Surrogate-model predictions

estimated r2SCAN+rVV10 gives a V2B3(010)/Ag(111) stack a work of separation (WoS) of 2.8 J/m2.

estimated r2SCAN+rVV10 gives P63/mmc VP(10-10) on P63/mmc AuSn(10-11) a work of separation (WoS) of 1.5 J/m2.

estimated r2SCAN+rVV10 gives Pm-3m HoMg(110) on P63/mmc Ti3AlC2(0001) a work of separation (WoS) of 2.9 J/m2.

estimated r2SCAN+rVV10 gives Pbcn W2C(101) on Pnma PtSi(100) a work of separation (WoS) of 4.2 J/m2.

estimated r2SCAN+rVV10 predicts that a CuAl(11-2)/YBO3(100) stack (remark: this method failed a lab check: work of separation) has a work of separation (WoS) of 1.6 J/m2.

estimated r2SCAN+rVV10 predicts that a MgSe(100)/Bi2Al4O9(100) stack has a work of separation (WoS) of 0.2 J/m2.

estimated r2SCAN+rVV10 gives Fm-3m ErSb(100) on R-3m PtCoO2(11-20) a work of separation (WoS) of 2.4 J/m2.

estimated r2SCAN+rVV10 predicts that a LaOF(001)/SrHfO3(010) stack has a work of separation (WoS) of 2 J/m2.

estimated r2SCAN+rVV10 predicts that a Pt(110)/BaSe(100) stack (remark: this method failed a lab check: work of separation) has a work of separation (WoS) of 1.6 J/m2.

estimated r2SCAN+rVV10 gives a TiN(001) coating on NbB(111) (remark: this method has passed no lab check, and failed one on pairs that react) an interfacial cleavage energy of 2.5 J/m2.

estimated r2SCAN+rVV10 gives I4/mmm NbGa3(001) on F-43m GaP(110) (remark: this method failed a lab check: work of separation) a work of separation (WoS) of 1.6 J/m2.

estimated r2SCAN+rVV10 gives a Tb2O2Te(102)/SrNb6O16(010) stack a work of separation (WoS) of 1.9 J/m2.

estimated r2SCAN+rVV10 predicts that a LaSn3(110)/TaTe4(100) stack has a work of separation (WoS) of 0.9 J/m2.

estimated r2SCAN+rVV10 predicts that a Pt2B(10-10)/InF3(0001) stack (remark: this method failed a lab check: work of separation) has a work of separation (WoS) of 0.9 J/m2.

estimated r2SCAN+rVV10 gives I4/mmm NbPd3(101) on Fm-3m LiI(111) (remark: this method failed a lab check: work of separation) a work of separation (WoS) of 1 J/m2.

estimated r2SCAN+rVV10 predicts that Pna21 ZnGeN2(010) on Pmc21 InGaN2(010) [wurtzite (10-10)] has a work of separation (WoS) of 2.1 J/m2.

estimated r2SCAN+rVV10 predicts that a KF(100)/Cs2PbCl6(100) stack has a work of separation (WoS) of 0.2 J/m2.

estimated r2SCAN+rVV10 predicts that P-3m1 TiTe2(0001) on Cmc21 Ag2GeS3(110) (remark: this method failed a lab check: work of separation) has a work of separation (WoS) of 0.2 J/m2.

estimated r2SCAN+rVV10 predicts that Fddd TiGe2(001) on P-3m1 SiTe2(10-10) has a work of separation (WoS) of 1.2 J/m2.

estimated r2SCAN+rVV10 gives a hexagonal CdSe(10-10)/cubic CuI(111)B stack a work of separation (WoS) of 0.4 J/m2.

estimated r2SCAN+rVV10 predicts that a NbGe2(10-10)/BaSnO3(110) stack (remark: this method failed a lab check: work of separation) has a work of separation (WoS) of 2.2 J/m2.

estimated r2SCAN+rVV10 gives a SnS2(0001)/ZnO2H2(010) stack a work of separation (WoS) of 0.3 J/m2.

estimated r2SCAN+rVV10 predicts that a Mg(0001) coating on baddeleyite-type HfO2(001) (remark: this method failed a lab check: a work of adhesion's change between two substrates) has an interfacial cleavage energy of 1.1 J/m2.

estimated r2SCAN+rVV10 gives Cmc21 WP2(021) on P-3m1 Ac2O3(01-11) (remark: this method failed a lab check: work of separation) a work of separation (WoS) of 1.5 J/m2.